Estimates, from a fitted model

Columns: ML-estimated melting temperature [kelvin]; ML-estimated Debye temperature [K]; ML-estimated bulk modulus [GPa]
AlLiS2 | 1498 420 50
K0.06Cs0.94Cl | 889 167 17.9
Fe2Yb | 1359 272 97
Eu2GePbS5 | 1378 224 42.0
BiFe2Br9 | 567 128 13.0
Mg3Hf2Rb3F17 | 1249 358 56
Eu2Te3 | 1526 166 42.0
Sc4Al2H18C9 | 835 567 46.5
EuCo3 | 1289 235 99
Nd3K3I6Cl3N | 898 145 19.8
MoCa3O6 | 2280 505 123
SnBa2 | 1337 144 21.6
Ni3Ba4S7 | 1539 279 49.3
Ta3O | 2493 304 258
Cs3SrGe6 | 968 169 21.5
Cd3Yb (Pm-3m, No. 221) | 991 192 53